ML-r²SCAN gives LaSiAs3 (Pbca) a product of resistivity and electron mean free path along the least favourable axis of 321 ×10⁻¹⁶ Ω m².
ML-r²SCAN gives Ba2Hf4VSn2Bi3 (P-1) a product of resistivity and electron mean free path along the least favourable axis of 120 ×10⁻¹⁶ Ω m².